Estimates for ideal, clean interfaces

Calculations on a HfRu (100) (Pm-3m)/GeAsSe (001) (Pnna) stack with ML-estimated r2SCAN+rVV10 (remark: this method failed a lab check: work of separation) yield a work of separation per unit area of 2.74 J/m2. With ML-estimated r2SCAN+rVV10, we obtain for a ScNi2 (111) (Fd-3m)/AlInAs2 (001) (P-4m2) [zincblende (100)] stack (remark: this method failed a lab check: work of separation) a work of separation per unit area of 2.28 J/m2.